Crystal; Symmetry; Functional; Electron effective mass [m_e]
Fr5SbO5; Cmc2_1; ML-DFT-r2SCAN; 0.35
C2H2BF3BrN; P-1; ML-r2SCAN+rVV10; 9.1
BrTmF6; R-3; ML-DFT-r2SCAN; 4.7
NaSiBO4; I-4; ML-r2SCAN+rVV10; 0.53
ZnF5; P2_1; ML-r2SCAN+U+rVV10; 4.8
C4H8Li2O8; P-1; ML-r2SCAN+rVV10; 5.1
NaZnSeF; P63mc; ML-DFT-r2SCAN; 0.252
Cu2CdSiTeS3; Cm; ML-DFT-r2SCAN; 0.211
K2TlCa2F7; I4/mmm; ML-DFT-r2SCAN; 0.88
Hf4TiInO12; Pmc2_1; ML-r2SCAN+U; 6.7
MgAl2TiO6; P2_1/c; ML-DFT-r2SCAN; 6.1
Rb2PuTa3O12; R-3m; ML-DFT-r2SCAN; 2.69